| compound | symmetry | functional | remark | result |
|---|---|---|---|---|
| Cr₄Cu₃GdO₁₂ | Im3̄, #204 | ML-r²SCAN | - | magnetic energy difference ΔE = E_other − E_FM (lowest-energy other order) -28 meV per magnetic atom |
| Al₂Fe₃N₃Ti₆ | C2/m, #12 | ML-PBEsol | - | total magnetic moment per atom 0.001 μ_B/atom |
| Hf2Mg2ZnNi | Pmn21 | ML-r²SCAN | - | vibrational contribution to the free energy at 200 K 6.4 meV per atom |
| AlFe₁₁Y | P4/nmm, #129 | ML-r²SCAN | - | R at λ = 650 nm 57.7 % |
| InRh₂Ta | P4/mmm, #123 | ML-r²SCAN | - | density of states at the Fermi level 0.585 per eV per atom |
| Ag₂MgS₄Zr | I4̄2m, #121 | ML-r²SCAN+rVV10 shifted to the HSE06 gap | - | n (E ∥ c, λ = 589 nm) 2.58 |
| Ag₈AsNa₂P₁₈Si₂ | P2₁, #4 | ML-r²SCAN + spin-orbit coupling | - | E_g (r2SCAN+SOC) 0.38 eV |
| amorphous Ta77B17Si6 oxide | - | ML-r²SCAN+rVV10 | a learned potential made the glass | average cation coordination number 5.12 |